These notes report only estimates from a machine-learned model of what the named methods would give, not calculations or measurements. Some random noise has been added.

Modelling the Cu(111)/WSi2(001) interface with 9.7 atoms/nm² of O (remark: this method has passed no lab check, and failed one on pairs that react) with surrogate r2SCAN+rVV10, one finds that the relaxed work of separation (cost per unit area of detaching the film, with the impurity on the more favourable face) is 1.1 J m⁻².
For AlF3(10-10) covered first with 0.18 ML of C and then with Rh(001) (remark: not checked against measurements), we find the surrogate r²SCAN relaxed interfacial work of separation to be 0.1 J m⁻².
For the film-substrate work of separation (including relaxation, with the impurity remaining on the surface where it is more stable) of the Au(111)-on-Ta-ended Ta2N(0001) interface carrying 5.2e14 atoms/cm² of Al (remark: not checked against measurements), surrogate r²SCAN yields about 3.1 J m⁻².
With the surrogate r²SCAN functional, the relaxed work of separation (cost per unit area of detaching the film, with the impurity on the more favourable face) for the La(111)/B-ended ZrB2(0001) stack with Cl at a coverage of 0.86 ML between the layers (remark: not checked against measurements) works out to 2.9 J m⁻².
Entry for a film of Cu(001) on SnO(001) with Si at a dose of 8.7e14 cm^-2 at the interface (remark: this method failed a lab check: a work of adhesion's change between two substrates): surrogate r2SCAN+rVV10 work of separation = 0.7 J m⁻².
The short answer is that the surrogate r2SCAN+rVV10 separation energy per unit area (after relaxation, impurity kept on the side that minimizes the energy) for the Ti(0001)/TiB(210) junction incorporating 12.8 atoms of N per square nanometre (remark: this method has passed no lab check, and failed one on pairs that react) is 3.2 J m⁻².
